Output of a DFT surrogate for known or invented materials (not first-principles results).

We ran ML-DFT (r2SCAN) on the β-Ga₂O₃(010)/Ta₃Sn interface and found that its interfacial energy per unit area (γ_int) is 0.43 J m⁻². When C₄H₈Br₃GaO (P2₁/m) is calculated with ML-r2SCAN+rVV10, the electron effective mass is 1.25 mₑ. When Ta4CoSb (P4/mcc) is calculated with ML-DFT (r2SCAN), the heat of formation is -0.11 eV/atom. We ran ML-DD-RSH-CAM on hydrogen at an interstitial site (Hᵢ) in TbSF (P4/nmm) (remark: further charges may be stable; 4f levels left out) and found that its donor level (+/0) above Ev is 2.58 eV. We ran ML-r2SCAN+rVV10 on the (013) surface of LaSbS (P21/m) and found that its surface energy per unit area is 0.80 J m⁻². When R-3m KLaS2(0001) on Immm Sr2PdO3(001) is calculated with ML-r2SCAN+rVV10 with HSE06 band edges, the ΔEv (KLaS₂ relative to Sr₂PdO₃) is 0.02 eV. When silicon dissolved at low concentration in body-centered cubic Mo is calculated with ML-DFT (r2SCAN), the solution enthalpy referenced to the pure solute element is -0.54 eV. We ran ML-DFT (r2SCAN) on the (010) face of Tm₄O₄(BO₃)Cl (P2₁/c) and found that its surface energy per unit area is 0.96 J m⁻². When the GaAs₀.₅₆₂₅Sb₀.₄₃₇₅/AlAs₀.₇₅Sb₀.₂₅ heterojunction, strained to InP (001) is calculated with ML-HSE06+SOC (remark: this method failed a lab check), the ΔEv (GaAs₀.₅₆₂₅Sb₀.₄₃₇₅ relative to AlAs₀.₇₅Sb₀.₂₅) is 0.57 eV. We ran ML-r2SCAN with HSE06 band edges on the Ge(110)/Yb interface (remark: this method failed a lab check) and found that its n-type Schottky barrier is 0.60 eV. When CuSc2GaO6 (C2/m) is calculated with ML-DFT (r2SCAN), the bulk modulus is 171 GPa. When Cd0.5Mg0.5Se0.375Te0.625/Hg0.4375Zn0.5625S0.125Te0.875 on Zn0.5625Mg0.4375Te(001) is calculated with ML-HSE06+SOC (remark: this method failed a lab check), the ΔEc (Hg₀.₄₃₇₅Zn₀.₅₆₂₅S₀.₁₂₅Te₀.₈₇₅ relative to Cd₀.₅Mg₀.₅Se₀.₃₇₅Te₀.₆₂₅) is -0.55 eV. We ran ML-r2SCAN with hybrid band edges on an a-Si₀.₉Ge₀.₁O₂/SiGe gate stack (remark: a learned potential made the glass; this method failed a lab check) and found that its conduction band offset (CBO, Si₀.₉Ge₀.₁O₂ relative to SiGe) is 3.21 eV. When Fm-3m CoSi2(111) on R-3m KPrO2(10-14) is calculated with ML-r2SCAN+rVV10 (remark: this method failed a lab check), the interface separation energy is 1.11 J m⁻². When Sr₂YSbO₆ (P2₁/c) is calculated with ML-DFT (r2SCAN), the static dielectric constant is 16.5. We ran ML-r2SCAN with HSE06 band edges on a silicon dopant on a boron site (Si_B) in Cu₂AlBS₄ (I4̄) (in the growth that favours it most) (remark: further charges may be stable) and found that its formation energy with the Fermi level at midgap is 1.26 eV.